Learned estimates of DFT results for materials that may not exist (not calculations).

[ML-r2SCAN+rVV10] Nb(110) on a sinoite-structured Si2N2O(010) substrate (remark: this method failed a lab check): ideal work of separation = 3.0 J/m²
[ML-r2SCAN+rVV10] Pt(001) on an Al-terminated γ-LiAlO2-structured LiAlO2(101) substrate (remark: this method failed a lab check): ideal work of separation = 1.6 J/m²